Surrogate-model predictions

wurtzite AlN (P63mc), P on Al's site next to interstitial Fe / ML-predicted DFT-HSE06 / binding energy for (P_Al–Feᵢ)•••• from P_Al•• + Feᵢ•• (isolated defects minus complex): -1.87 eV
CuAu-type InGaAs₂, F-As pair (F_As–Asᵢ), an ordered alloy / ML-estimated DFT-HSE06 / binding energy for (F_As–Asᵢ)× from F_As× + Asᵢ• + e⁻ (isolated defects minus complex): 1.63 eV
4H-silicon carbide (No. 186), Ga-Re pair (Ga_Si–Re_C) / estimated DFT-HSE06 / binding energy for (Ga_Si–Re_C)× from Ga_Si′ + Re_C• (isolated defects minus complex): 1.04 eV
α-aluminum oxide (No. 167), C-Fe pair (C_Al–Fe_Al) / ML-DFT-HSE06 / binding energy for neutral defects (isolated defects minus complex): 1.79 eV
wurtzite GaN (P63mc), Ta on Ga's site next to interstitial Ga / ML-estimated DFT-HSE06 (remark: shallow levels aren't counted) / trap level Et − Ev (3+/5+): 0.92 eV
m-hafnia, Ba-Si pair (Ba_Hf–Si_O) / ML-DFT-HSE06 / binding energy for (Ba_Hf–Si_O)′′ from Ba_Hf′′ + Si_O× (isolated defects minus complex): 1.28 eV
diamond-cubic carbon, V_C-mediated Zr_C diffusion, q=+1 / estimated DFT-r2SCAN / migration barrier: 9.29 eV
rhombohedral LAO (No. 167), Ca-Nb pair (Ca_Al–Nb_La) / surrogate DFT-HSE06 / binding energy for (Ca_Al–Nb_La)× from Ca_Al′ + Nb_La• (isolated defects minus complex): 0.58 eV
rock-salt magnesia, C-Li pair (C_O–Li_Mg) / ML-predicted DFT-HSE06 / binding energy for (C_O–Li_Mg)′′ from C_O′ + Li_Mg′ (isolated defects minus complex): -0.53 eV
monoclinic zirconium dioxide (No. 14), In-Li pair (In_Zr–Liᵢ) / ML-estimated DFT-HSE06 (remark: shallow levels aren't counted) / trap level Et − Ev (2−/0): 5.18 eV
diamond cubic Si (Fd-3m), Al on Si's site next to interstitial vanadium (V, which isn't a vacancy) / ML-DFT-HSE06 / binding energy for (Al_Si–vanadiumᵢ)• from Al_Si′ + vanadiumᵢ•• (isolated defects minus complex): 1.17 eV
zinc-blende boron arsenide, Hᵢ diffusion, q=+1 / ML-estimated DFT-r2SCAN / migration barrier: 0.59 eV
α-quartz germania, Moᵢ diffusion, q=+2 / ML-DFT-r2SCAN / migration barrier: 1.12 eV
α-quartz silicon dioxide (No. 154), As-Li pair (As_Si–Li_Si) / ML-estimated DFT-HSE06 / binding energy for (As_Si–Li_Si)′ from As_Si• + Li_Si′′ (isolated defects minus complex): 2.68 eV
monoclinic IGZO (No. 10), Al-vacancy pair (Al_In–V_In), an ordered alloy / surrogate DFT-HSE06 / binding energy for neutral defects (isolated defects minus complex): 0.36 eV
zinc-blende gallium(III) phosphide, Agᵢ diffusion, q=+2 / ML-DFT-HSE06 / migration barrier: 0.58 eV
β-silicon nitride, Nb-O pair (Nb_Si–Oᵢ) / ML-DFT-HSE06 (remark: shallow levels aren't counted) / trap level Et − Ev (3−/2−): 5.18 eV
β-gallium(III) oxide (No. 12), B-Ga pair (B_Ga–Ga_O) / ML-DFT-HSE06 / binding energy for (B_Ga–Ga_O)× from B_Ga× + Ga_O× (isolated defects minus complex): 1.37 eV
molybdenite (molybdenum disulphide) (No. 194), Sr-Sr pair (Sr_Mo–Sr_Mo) / ML-predicted DFT-HSE06 / binding energy for (Sr_Mo–Sr_Mo)′ from Sr_Mo′ + Sr_Mo× (isolated defects minus complex): 1.52 eV
zinc-blende ZnS, Brᵢ diffusion, q=-1 / ML-predicted DFT-r2SCAN / migration barrier: 0.6 eV
cubic yttria, Cd-Ga pair (Cd_Y–Ga_Y) / surrogate DFT-HSE06 / binding energy for (Cd_Y–Ga_Y)• from Cd_Y• + Ga_Y× (isolated defects minus complex): 0.76 eV